Estimates, from a fitted model

# ML-estimated C_11 [GPa]; ML-estimated bulk modulus [GPa]
Y4BeHg3Se4S6: 91, 58
Pd-Ni compound Pd0.1Ni0.9: 256, 185
niobium silicide (Nb4Si3): 372, 196
Ti-Co compound Ti7Co2: 181, 123
Nd-Mg compound Nd2Mg: 54, 34.8
Os-Co compound Os0.7Co0.3 (P63/mmc): 587, 344
SiNbSb: 266, 143
S3Si (Pm-3n): 35.2, 14.3
iron scandium oxide (Fe0.8015Sc0.1414O): 235, 150
Cu0.96Au0.04 (Fm-3m): 173, 144
SrIrF6: 65, 42.1
cadmium silver chloride (CdAgCl3): 49.4, 29.2
ordered Rb0.5Cs0.5Cl: 36.9, 17.1
Nb-Ni-Ta-V compound NbNi0.01Ta0.99V: 260, 195
Ti-Pt compound Ti0.6Pt0.4: 275, 194
silver lanthanum selenide (AgLaSe2) (I-42d): 93, 55
Ti-In compound Ti2In: 190, 108
Y-Pd compound YPd: 126, 92
TmIn3As4 (F-43m): 89, 62
Li11La12Al3O28: 192, 116
Co-Ag compound Co0.1Ag0.9: 137, 105
Li0.7Na0.3NO3: 64, 29.3
PtIF: 69, 33.0
K2Li2In2Te2O11: 160, 87
SiRh3: 349, 251
Co0.8Mn0.2 (Fm-3m): 204, 156
CaF3K: 111, 50
Ce-Ru-Bi compound CeRu4Bi12: 121, 75
sodium scandium tungsten oxide (NaScW2O8): 176, 122
Fe2.925Ca0.081Mg0.069Al1.52Co0.38Si3O12: 279, 173
Y-Ti-Au compound Y2Ti3Au: 125, 85
Ni3Fe0.68Al0.32 (Pm-3m): 235, 187